Within ML-HSE06, K₂Na₂IrO₄(110) surface (P2₁/c, monoclinic) (from the bulk band edges) is found to have a valence band maximum below the vacuum level of 3.72 eV.
Within ML-HSE06, the (123) surface of Ag2ZnGeSe4 (I-4) (from the bulk band edges) is found to have a valence band maximum below the vacuum level of 6.15 eV.
Within ML-HSE06, Ca₂ScNbO₆(111) surface (Fm3̄m, cubic) (from the bulk band edges) is found to have a valence band maximum below the vacuum level of 4.63 eV.
Within ML-HSE06, Bi₂CoBO₆(101̄) surface (P2₁/c, monoclinic) (from the bulk band edges) is found to have a valence band maximum below the vacuum level of 6.14 eV.
The (110) surface of Na6TaNbO8 (C2/c) (from the bulk band edges) was studied in ML-r2SCAN, where its valence band maximum below the vacuum level equals 4.52 eV.
Ni₃ZrO₅(001) surface (P2₁/c, monoclinic) (from the bulk band edges) was studied in ML-r2SCAN+U, where its valence band maximum below the vacuum level equals 5.91 eV.
PtCuUO₆(110) surface (P4₂nm, tetragonal) (from the bulk band edges) was studied in ML-HSE06, where its valence band maximum below the vacuum level equals 7.73 eV.
The (010) surface of NiB3AsCl2O14 (P21/c) (from the bulk band edges) was studied in ML-HSE06, where its valence band maximum below the vacuum level equals 9.98 eV.
MgNiP₂O₇(100) surface (P1̄, triclinic) (from the bulk band edges) was studied in ML-r2SCAN+U, where its valence band maximum below the vacuum level equals 8.14 eV.
The (100) surface of Sr6Si2NF (Fm-3m) (from the bulk band edges) was studied in ML-HSE06, where its valence band maximum below the vacuum level equals 2.12 eV.
Within ML-r2SCAN+rVV10, Be₂₃Si₃P₁₄(101) surface (Pm, monoclinic) (from the bulk band edges) is found to have a valence band maximum below the vacuum level of 4.34 eV.
The (110) surface of In2SbP (I-42d) (from the bulk band edges) was studied in ML-HSE06, where its valence band maximum below the vacuum level equals 5.13 eV.
Rb₄Ca₄H₃Br₉(011) surface (Pnma, orthorhombic) (from the bulk band edges) was studied in ML-r2SCAN+rVV10, where its valence band maximum below the vacuum level equals 5.77 eV.
Within ML-r2SCAN+rVV10, rubidium zinc bromide(010) surface (Pnma, orthorhombic) (from the bulk band edges) is found to have a valence band maximum below the vacuum level of 6.93 eV.
Within ML-r2SCAN+rVV10, InAlTe₂(0001) surface (P3m1, trigonal) (from the bulk band edges) is found to have a valence band maximum below the vacuum level of 4.72 eV.
MgFH(101̄0) surface (P6/m, hexagonal) (from the bulk band edges) was studied in ML-HSE06, where its valence band maximum below the vacuum level equals 7.20 eV.
LaTm₃S₆(101̄) surface (P2₁/m, monoclinic) (from the bulk band edges) was studied in ML-r2SCAN+rVV10 (remark: 4f levels left out), where its valence band maximum below the vacuum level equals 5.88 eV.
The (100) surface of Na2Co3Te4 (Ibam) (from the bulk band edges) was studied in ML-r2SCAN, where its valence band maximum below the vacuum level equals 4.80 eV.
AlIBr₂(101̄0) surface (P3₁12, trigonal) (from the bulk band edges) was studied in ML-r2SCAN, where its valence band maximum below the vacuum level equals 6.99 eV.
Within ML-r2SCAN+rVV10, the (010) surface of Cd2TeSe (Cm) (from the bulk band edges) is found to have a valence band maximum below the vacuum level of 5.64 eV.
Within ML-HSE06, copper(II) pyrovanadate(100) surface (P2₁/c, monoclinic) (from the bulk band edges) is found to have a valence band maximum below the vacuum level of 8.66 eV.
Within ML-HSE06, AgIn₃P₂Se₂(001) surface (P4̄m2, tetragonal) (from the bulk band edges) is found to have a valence band maximum below the vacuum level of 5.61 eV.
Within ML-HSE06, Si₃Ag₆Se₆S₄(100) surface (Cmc2₁, orthorhombic) (from the bulk band edges) is found to have a valence band maximum below the vacuum level of 5.92 eV.
Ca₄P₂O₉(103̄) surface (P2₁/c, monoclinic) (from the bulk band edges) was studied in ML-HSE06, where its valence band maximum below the vacuum level equals 6.99 eV.